According to ML-r2SCAN+rVV10, P63/mmc Mg(0001) on I-42d AgAlSe2(110) (remark: this method failed a lab check) has an interfacial work of separation of 0.83 J/m2.

According to ML-r2SCAN meta-GGA, Be$_{2}$CdMgS$_{4}$ (P$\bar{1}$) has an electron effective mass of 0.39 m_e.

According to ML-r2SCAN+U, NaMnF$_{4}$ (P2$_{1}$/c) (remark: without LO-TO splitting) has a highest optical phonon frequency at Γ of 623 cm^-1.

According to ML-r2SCAN+U and HSE06, Li$_{2}$MnF$_{6}$ (P$\bar{3}$m1) has a static dielectric constant κ of 7.4.

According to ML-r2SCAN+rVV10, Sr2CaGa2P4 (P1) (remark: without LO-TO splitting) has a highest optical phonon frequency at Γ of 350 cm^-1.

According to ML-r2SCAN meta-GGA, a-B-H-Y (13 at.% H and 8 at.% Y, balance B, mass density 2.146 g cm⁻³) (remark: a learned potential made the glass) has an ε$_{s}$ of 15.2.

According to ML-r2SCAN and HSE06, Tl$_{3}$Al$_{5}$O$_{12}$ (Ia$\bar{3}$d) has an electronic contribution to the dielectric constant of 3.94.

At the ML-r2SCAN meta-GGA level, Ga$_{2}$Au$_{2}$Sn$_{3}$ (Cmcm) shows a ħω_p of 5.59 eV.

At the ML-r2SCAN meta-GGA level, the VN/H-terminated diamond(111) contact shows an interfacial energy of 0.35 J/m2.

According to ML-r2SCAN with hybrid band edges, a-Ta$_{2}$O$_{5}$/InGaP$_{2}$ (remark: a learned potential made the glass; this method failed a lab check) has an electron barrier height of 1.17 eV.

According to an ML model of the study of adsorption in HSE06 (starting from r2SCAN's structures), the Sr$_{2}$Pd$_{6}$Bi (110) surface (C2/m) has a DFT-HSE06 adsorption energy of atomic hydrogen of -0.72 eV.

At the ML-HSE06 with spin–orbit coupling level, the junction between In$_{0.3125}$Ga$_{0.6875}$As$_{0.375}$P$_{0.625}$ and Ga$_{0.25}$Al$_{0.75}$As on a (001) GaAs substrate (remark: this method failed a lab check) shows an E$_{c}$(second layer) - E$_{c}$(first layer) of 0.18 eV.

According to ML-r2SCAN+rVV10, RhTeI$_{2}$ in bilayer form (remark: this method failed a lab check) has a work of adhesion of 0.341 J/m2.

At the ML-HSE06 hybrid DFT level, Si$_{3}$BC$_{3}$P (Im$\bar{3}$) shows a predicted E$_{g}$ of 1.41 eV.

According to ML-r2SCAN+rVV10, the (110) surface of Ta3WNS (P4mm) has a vacuum work function of 4.14 eV.

At the ML-HSE06 hybrid DFT level, the Tl$_{2}$AgTaS$_{4}$ (010) surface (Fddd) (from the bulk band edges) shows a VBM depth below vacuum of 6.06 eV.